Estimates, from a fitted model

ML-estimated volume per atom [Å³]:
CdNi₂SeO₆ is 11.62
NaCu₃S₂ is 16.32
V5Ga2P is 13.64
SnH₈C₄Cl₄ is 14.71
CaTi0.9Mn0.1TeO6 is 12.55
Na3As2N2O6F7 is 13.31
I4/mmm YGe2C2 is 15.14
Hg₂Pd₃Se₂ is 19.51
Na8Ni4SeN6O26 is 11.99
BiIBr₈ is 35.3
TiGeRu is 14.87
Ti₂SrCo₂O₈ is 11.30
H₀.₈₅BrO₀.₁₅ is 21.3
MnV₂NiO₇ is 11.96
K6Zr6Mn2Se2S15 is 24.5
CaGe2P2 is 21.0
Rb₃MgCr₂Br₁₁ is 31.0
SrMnCuF₄ is 14.59
In3ZrTe2 is 27.0
SeNi₃O₁₁W₂ is 11.30
Fe₄MoP₄O₁₆ is 11.95
Ce₃Sn₁₀P₄Pt₂₉ is 17.23
Pnma Ba3SiSe5 is 30.6
V₂SeF₁₄ is 14.44
Rb₃B₅SSe₈ is 26.4
TiS4 is 21.2
Y₀.₈Tb₀.₂ is 32.7
Mn3Ru2Ge3O12 is 11.21
Ga₂PtBr₈ is 31.4
monoclinic KCaN (No. 14) is 21.5
Zr₃SeO₉ is 12.20
Pm-3m Ba0.95Sr0.05LiF2.8O0.1 is 13.01